# Machine-learning estimates (not calculations)

ML-HSE06 predicts that MnSn(ScO3)2 (R-3) has a refraction index of 2.0. ML-r²SCAN+rVV10 predicts that C14H9YN2O10 (P-1) has a predicted minimum vertical gap between the valence and conduction bands of 2.8 eV.